Surrogate-model predictions for real and hypothetical materials (not first-principles results).

[ML-r2SCAN] rhombohedral OsSr₃LiO₆ (112̄6) in R3̄c, no. 167: ionization potential = 2.82 eV
[ML-r2SCAN] orthorhombic Li₂NaKTeS (001) in Pmmn, no. 59: ionization potential = 3.02 eV